Estimated by a model fitted to DFT

ML-r²SCAN+rVV10 gives the P-6m2 WC(10-11)/Cmcm DyCl3(010) interface (remark: this method failed a lab check: work of separation) an ideal work of separation (W_sep) of 0.9 J/m^2.
ML-r²SCAN+rVV10 predicts that the I4/mmm Pt2Si(101)/Pnnm Zr2Se(100) interface has an ideal work of separation (W_sep) of 2.1 J/m^2.